Estimated by a model fitted to DFT

## Fe3Al(100) [Fm-3m] on Ti(0001) [P63/mmc]
surrogate r²SCAN+rVV10 results
work of separation: 4.5 J/m²

## W(100) [Pm-3n] on Zr2Ni(101) [I4/mcm]
surrogate r²SCAN+rVV10 results
work of separation: 4.8 J/m²

## F-43m BP(111)B on P-3m1 CaMg2N2(0001)
surrogate r²SCAN+rVV10 results
work of separation: 2.7 J/m²

## TaO2(100) [P42/mnm] on CaS(100) [Fm-3m]
surrogate r²SCAN+rVV10 results
remark: this method failed a lab check: work of separation
work of separation: 0.5 J/m²

## NiSi2(110) [Fm-3m] on Bi3Se4(0001) [R-3m]
surrogate r²SCAN+rVV10 results
work of separation: 0.4 J/m²

## Pnma TiB(210) on P213 CoSi(100)
surrogate r²SCAN+rVV10 results
work of separation: 4.5 J/m²

## Pm-3n V3Si(100) on Fd-3m MgSc2S4(100)
surrogate r²SCAN+rVV10 results
remark: this method failed a lab check: work of separation
work of separation: 2.1 J/m²

## Y2C(10-14) [R-3m] on PdCoO2(0001) [R-3m]
surrogate r²SCAN+rVV10 results
work of separation: 4.8 J/m²

## Au(001)/Si-terminated Mo5Si3(110) interface
surrogate r²SCAN+rVV10 results
remark: this method has passed no lab check, and failed one on pairs that react
work of separation: 2.4 J/m²

## P-3m1 NiTe2(0001) on P-31c Ti3O(0001)
surrogate r²SCAN+rVV10 results
work of separation: 2.7 J/m²

## MgPd(110) [Pm-3m] on SiTe2(0001) [P-3m1]
surrogate r²SCAN+rVV10 results
work of separation: 1.5 J/m²

## RuP2(001) [Pnnm] on RbAgO(101) [I4/mmm]
surrogate r²SCAN+rVV10 results
work of separation: 1.2 J/m²

## AgAlTe2(110) [I-42d] on SnS(100) [Pnma]
surrogate r²SCAN+rVV10 results
work of separation: 0.2 J/m²

## Y2C(10-14) [R-3m] on SrZn2P2(0001) [P-3m1]
surrogate r²SCAN+rVV10 results
remark: this method failed a lab check: work of separation
work of separation: 2 J/m²

## CoSi2(110) [Fm-3m] on CuRhO2(10-14) [R-3m]
surrogate r²SCAN+rVV10 results
remark: this method failed a lab check: work of separation
work of separation: 3.2 J/m²

## HfSi2(021) [Cmcm] on V(100) [Im-3m]
surrogate r²SCAN+rVV10 results
work of separation: 4.2 J/m²

## CuAu(101)/N-terminated tungsten carbide-type TaN(10−12) interface
surrogate r²SCAN+rVV10 results
remark: this method has passed no lab check, and failed one on pairs that react
work of separation: 1.5 J/m²

## CuZn(110)/layered boron nitride-type BN(0001) interface
surrogate r²SCAN+rVV10 results
remark: this method failed its lab check
work of separation: 0.4 J/m²

## Zr5Te6(11-20) [P-3m1] on Pt2Si(101) [I4/mmm]
surrogate r²SCAN+rVV10 results
work of separation: 2.3 J/m²

## LaScO3(100) [Pnma] on MgAl2O4(110) [Fd-3m]
surrogate r²SCAN+rVV10 results
work of separation: 2.8 J/m²

## SrGd2O4(001) [Pnma] on CaF2(111) [Fm-3m]
surrogate r²SCAN+rVV10 results
work of separation: 0.7 J/m²

## YB12(111) [Fm-3m] on AgAlSe2(101) [I-42d]
surrogate r²SCAN+rVV10 results
remark: this method failed a lab check: work of separation
work of separation: 1.3 J/m²

## NbRu(101) [P4/mmm] on SrHg(110) [Pm-3m]
surrogate r²SCAN+rVV10 results
work of separation: 2.2 J/m²

## ZrPtGe(100) [Pnma] on Cu2WS4(001) [I-42m]
surrogate r²SCAN+rVV10 results
remark: this method failed a lab check: work of separation
work of separation: 2.1 J/m²

## Bi(01-12) [R-3m] on ZrGe(110) [Pnma]
surrogate r²SCAN+rVV10 results
work of separation: 1.3 J/m²

## Ag(001)/LiGaO2(010) interface
surrogate r²SCAN+rVV10 results
remark: this method failed a lab check: a work of adhesion's change between two substrates
work of separation: 0.9 J/m²

## Cmcm HfGe2(001) on Fm-3m ScS(100)
surrogate r²SCAN+rVV10 results
work of separation: 1.4 J/m²

## PbSe(110) [Fm-3m] on SrSe(100) [Fm-3m]
surrogate r²SCAN+rVV10 results
work of separation: 0.4 J/m²

## Cmcm Zr3AlN(001) on P63/mmc Pt2B(10-10)
surrogate r²SCAN+rVV10 results
work of separation: 4 J/m²

## Pm-3m HfIr3(111) on P-3m1 Hf2N2S(0001)
surrogate r²SCAN+rVV10 results
remark: this method failed a lab check: work of separation
work of separation: 2.7 J/m²

## ScTe(10-10) [P63/mmc] on RhTe(10-11) [P63/mmc]
surrogate r²SCAN+rVV10 results
work of separation: 1.1 J/m²

## CaBr2(010) [Pnnm] on Sr2PdO3(001) [Immm]
surrogate r²SCAN+rVV10 results
work of separation: 0.3 J/m²